Estimated by a model fitted to DFT

compound & theory & remark & W_sep [J/m²] \\
\hline
orthorhombic HfSi2 (010) with a tetragonal TaO2 (110) overlayer & ML-r²SCAN+rVV10 & - & 2.27 \\
P42/mnm IrO2(100) on Fm-3m Xe(100) & ML-r²SCAN+rVV10 & this method failed a lab check: work of separation & 0.27 \\
Fm-3m DyH2(110) on I4/mcm SrS2(001) & ML-r²SCAN+rVV10 & this method failed a lab check: work of separation & 1.68 \\
Al3Sc (111)/CrB-structured NbB (111) interface & ML-r²SCAN+rVV10 & this method has passed no lab check, and failed one on pairs that react & 3.3 \\
t-HfO2 (100) with a cubic Sr3SnO (100) overlayer & ML-r²SCAN+rVV10 & this method failed a lab check: work of separation & 1.68 \\
trigonal Pr2O2S (01-11) with a cubic Ir (100) overlayer & ML-r²SCAN+rVV10 & this method failed a lab check: work of separation & 1.95 \\
hexagonal AlN (10-10) with a NaCl-type NdN (100) overlayer & ML-r²SCAN+rVV10 & - & 1.44 \\
monoclinic NbAs2 (001) with a ζ-Fe2N-type V2C (010) overlayer & ML-r²SCAN+rVV10 & - & 3.93 \\
Fm-3m Co(110) on I41/amd CaCrO4(100) & ML-r²SCAN+rVV10 & this method failed a lab check: work of separation & 1.77 \\
orthorhombic Ca3SiO (100) with a CuAu-type NbIr (100) overlayer & ML-r²SCAN+rVV10 & this method failed a lab check: work of separation & 2.55 \\
Pmn21 TaIrTe4(001) on Pm-3m ScPt3(110) & ML-r²SCAN+rVV10 & - & 1.82 \\
orthorhombic Ni2Si (101) with a tetragonal Mo2B (101) overlayer & ML-r²SCAN+rVV10 & - & 4.71 \\
I-42d CuAlTe2(001) on Fm-3m PbF2(110) & ML-r²SCAN+rVV10 & - & 0.32 \\
P6/mmm VB2(10-11) on Fm-3m SrS(100) & ML-r²SCAN+rVV10 & this method failed a lab check: work of separation & 0.62 \\
MoSi2-type OsAl2 (001) with a tetragonal Sr4As2O (001) overlayer & ML-r²SCAN+rVV10 & - & 1.16 \\
I222 Ag2BaSnSe4(001) on P3121 GeO2(10-11) & ML-r²SCAN+rVV10 & - & 0.92 \\
cubic BaF2 (110) with a rhombohedral RbNdSe2 (0001) overlayer & ML-r²SCAN+rVV10 & - & 0.3 \\
tetragonal ZnCN2 (110) with a bct In (001) overlayer & ML-r²SCAN+rVV10 & this method failed a lab check: work of separation & 0.51 \\
Pm-3m YAg(111) on P63/mmc Zr(10-11) & ML-r²SCAN+rVV10 & - & 2.58 \\
C49 ZrSi2 (021) with a tetragonal Pt2Si (101) overlayer & ML-r²SCAN+rVV10 & - & 2.49 \\
rhombohedral Sb2Te3 (0001) with a cubic BeSe (111)A overlayer & ML-r²SCAN+rVV10 & - & 0.3 \\
cubic V3Ge (100) with an orthorhombic Pt2Ge3 (001) overlayer & ML-r²SCAN+rVV10 & - & 3.19 \\
Cmcm BaZnOS(010) on Cmcm Sr3Sn2O7(100) & ML-r²SCAN+rVV10 & - & 0.45 \\
P63/mmc Co(10-11) on Pnma SrCaSi(001) & ML-r²SCAN+rVV10 & this method failed a lab check: work of separation & 2.23 \\